Cd6ZrO8 (cadmium zirconium oxide) (Fm-3m, no. 225)
functional: ML-r²SCAN
isotopically pure average lattice thermal conductivity at 300 K (r2SCAN, BTE): 4.2 W m⁻¹ K⁻¹

AgCuCl6 (silver copper chloride) (R-3, no. 148), calculated at 300 K
functional: ML-r²SCAN
monoisotopic lattice thermal conductivity: 1.77 W m⁻¹ K⁻¹

BaPdThSe3 (barium palladium thorium selenide) (Cmcm, no. 63), temperature: 300
functional: ML-r²SCAN+rVV10
isotopically pure average lattice thermal conductivity at 300 K (r2SCAN, BTE): 1.30 W m⁻¹ K⁻¹

tavorite-type VPO4F, calculated at 300 K
functional: ML-r²SCAN+U
monoisotopic lattice thermal conductivity: 9.8 W m⁻¹ K⁻¹

Po2W3O8 (P63mc, no. 186), temperature: 300
functional: ML-r²SCAN
isotopically pure average lattice thermal conductivity at 300 K (r2SCAN, BTE): 10.6 W m⁻¹ K⁻¹

CdAl3Sb5 (cadmium aluminum antimonide) (P-1, no. 2), calculated at 300 K
functional: ML-r²SCAN
monoisotopic lattice thermal conductivity: 3.4 W m⁻¹ K⁻¹

Ag2MgGeS4 (I-42m), at 300 K
functional: ML-r²SCAN
monoisotopic lattice thermal conductivity: 1.03 W m⁻¹ K⁻¹

CoFe8MnCa2O16 (P4/mmm, no. 123), calculated at 300 K
functional: ML-r²SCAN+U
monoisotopic lattice thermal conductivity: 6.6 W m⁻¹ K⁻¹

Pd3SnO8 (palladium tin oxide) (R-3m, no. 166), temperature: 300
functional: ML-r²SCAN
isotopically pure average lattice thermal conductivity at 300 K (r2SCAN, BTE): 51 W m⁻¹ K⁻¹

Ba5O4Te (Cmmm), at 300 K
functional: ML-r²SCAN
monoisotopic lattice thermal conductivity: 1.43 W m⁻¹ K⁻¹

BaPd3O6 (barium palladium oxide) (Cmmm, no. 65), calculated at 300 K
functional: ML-r²SCAN
monoisotopic lattice thermal conductivity: 28.1 W m⁻¹ K⁻¹

ZnCd2S3 (Fdd2)
functional: ML-r²SCAN+rVV10
isotopically pure average lattice thermal conductivity at 300 K (r2SCAN, BTE): 6.4 W m⁻¹ K⁻¹

MnV2Se4 (C2/m), at 300 K
functional: ML-r²SCAN
monoisotopic lattice thermal conductivity: 4.1 W m⁻¹ K⁻¹

KNa3Mn4O6 (potassium sodium manganese oxide) (P21, no. 4), calculated at 300 K
functional: ML-r²SCAN
monoisotopic lattice thermal conductivity: 1.76 W m⁻¹ K⁻¹

Sn2Ag3CuRa2Te6S2 (P1, no. 1), calculated at 300 K
functional: ML-r²SCAN
monoisotopic lattice thermal conductivity: 0.38 W m⁻¹ K⁻¹

In2Ag2Se3S (C2, no. 5), calculated at 300 K
functional: ML-r²SCAN+rVV10
monoisotopic lattice thermal conductivity: 0.52 W m⁻¹ K⁻¹

Ga2Te5 (gallium telluride) (I4/m, no. 87), calculated at 300 K
functional: ML-r²SCAN+rVV10
monoisotopic lattice thermal conductivity: 3.3 W m⁻¹ K⁻¹

NbAuTe (niobium gold telluride) (F-43m, no. 216), calculated at 300 K
functional: ML-r²SCAN
monoisotopic lattice thermal conductivity: 6.3 W m⁻¹ K⁻¹

InSc3Mg2Sr2O10 (C2/m, no. 12), calculated at 300 K
functional: ML-r²SCAN
monoisotopic lattice thermal conductivity: 4.4 W m⁻¹ K⁻¹

SrCaMg4O6 (strontium calcium magnesium oxide) (Immm, no. 71), calculated at 300 K
functional: ML-r²SCAN
monoisotopic lattice thermal conductivity: 7.4 W m⁻¹ K⁻¹

Al6In6SbAs11 (P1, no. 1), calculated at 300 K
functional: ML-r²SCAN+rVV10
monoisotopic lattice thermal conductivity: 13.7 W m⁻¹ K⁻¹

CuCaO2 (copper calcium oxide) (C2/m, no. 12), calculated at 300 K
functional: ML-r²SCAN+U
monoisotopic lattice thermal conductivity: 11.8 W m⁻¹ K⁻¹

Ga5In3O12 (Cm), temperature: 300
functional: ML-r²SCAN
isotopically pure average lattice thermal conductivity at 300 K (r2SCAN, BTE): 8.4 W m⁻¹ K⁻¹

Ga2SiPo (I-42d, no. 122), calculated at 300 K
functional: ML-r²SCAN+rVV10
monoisotopic lattice thermal conductivity: 9.8 W m⁻¹ K⁻¹